Estimates for ideal, clean interfaces

ML-estimated r2SCAN+rVV10 predicts that DyH2(111) on top of LiGa(111) has a work of separation of 1.04 J m⁻². ML-estimated r2SCAN+rVV10 predicts that Tm(0001) on top of Ca4As2O(001) (remark: this method failed a lab check: work of separation) has a work of separation of 1.23 J m⁻². ML-estimated r2SCAN+rVV10 predicts that ScAl3(110) on top of Hf(10-11) has a work of separation of 3.42 J m⁻². ML-estimated r2SCAN+rVV10 predicts that Hf2Te(001) on top of cubic PbTiO3(110) (remark: this method failed a lab check: work of separation) has a work of separation of 1.19 J m⁻². ML-estimated r2SCAN+rVV10 gives Pd(111) on a rutile-type MgF2(110) substrate (remark: this method failed a lab check: a work of adhesion's change between two substrates) a work of separation of 0.64 J m⁻². ML-estimated r2SCAN+rVV10 gives P-3m1 ZrTe2(0001) on Pnma ZrGe(001) a work of separation of 1.03 J m⁻². ML-estimated r2SCAN+rVV10 gives Nb3S4(10-10) on top of Mo3Ga(110) a work of separation of 2.66 J m⁻². ML-estimated r2SCAN+rVV10 gives Pd(111) on top of monoclinic MoO2(10-1) a work of separation of 1.79 J m⁻². ML-estimated r2SCAN+rVV10 gives SrSi6N8(100) on top of CaO(100) a work of separation of 1.5 J m⁻². ML-estimated r2SCAN+rVV10 gives SrO(100) on top of NaCl(100) a work of separation of 0.36 J m⁻². ML-estimated r2SCAN+rVV10 gives Ni3N(10-11) on top of LaH2(110) a work of separation of 2.65 J m⁻². ML-estimated r2SCAN+rVV10 gives Im-3m Ta(110) on P-4m2 HgCdTe2(112) [zincblende (110)] (remark: this method failed a lab check: work of separation) a work of separation of 2.16 J m⁻². ML-estimated r2SCAN+rVV10 gives Cmcm YBO3(100) on Pnnm RuSb2(110) a work of separation of 0.76 J m⁻². ML-estimated r2SCAN+rVV10 predicts that BaWO4(001) on top of IrP3(100) has a work of separation of 0.52 J m⁻². ML-estimated r2SCAN+rVV10 predicts that Ni2In3(01-11) on top of Sb(0001) has a work of separation of 0.87 J m⁻². ML-estimated r2SCAN+rVV10 predicts that CuZn(110) on a ruthenium diboride-type OsB2(210) substrate (remark: this method has passed no lab check, and failed one on pairs that react) has a work of separation of 2.91 J m⁻². ML-estimated r2SCAN+rVV10 predicts that CaO2H2(0001) on top of CaH2(001) has a work of separation of 0.8 J m⁻². ML-estimated r2SCAN+rVV10 predicts that Li(110) on a wurtzite-type BeO(11−20) substrate (remark: this method failed a lab check: a work of adhesion's change between two substrates) has a work of separation of 0.76 J m⁻². ML-estimated r2SCAN+rVV10 predicts that AlGaN2(010) [wurtzite (10-10)] on top of RbLuS2(10-11) has a work of separation of 0.51 J m⁻². ML-estimated r2SCAN+rVV10 predicts that P42/nmc HfO2(001) on F-43m InP(110) has a work of separation of 0.7 J m⁻². ML-estimated r2SCAN+rVV10 predicts that Cr2AlC(0001) on top of BaMg2Sb2(0001) (remark: this method failed a lab check: work of separation) has a work of separation of 2.22 J m⁻². ML-estimated r2SCAN+rVV10 gives TiRe(100) on top of Nb2GaC(0001) a work of separation of 5.63 J m⁻². ML-estimated r2SCAN+rVV10 gives Ta(110) on Mo2B(101) (CuAl2 structure) (remark: this method has passed no lab check, and failed one on pairs that react) a work of separation of 5.33 J m⁻². ML-estimated r2SCAN+rVV10 gives La(111) on a β-YF3-type YF3(010) substrate (remark: this method failed a lab check: a work of adhesion's change between two substrates) a work of separation of 0.7 J m⁻².